# A fitted model's guesses for possibly hypothetical materials (not first-principles results)

ML-HSE run on KGdSiS4 in P21 finished: predicted VBM–CBM gap = 3.80 eV
ML-HSE run on InCr3Se3 in P-3 finished: predicted VBM–CBM gap = 0.18 eV
ML-HSE run on K2SnAs2Se6 in P1 finished: predicted VBM–CBM gap = 1.82 eV
ML-HSE run on KAlTaO3F3 in Ima2 finished: predicted VBM–CBM gap = 6.32 eV